ML-r2SCAN+rVV10 gives trigonal AlPSe3 in No. 147 an estimated bandgap of 1.37 eV.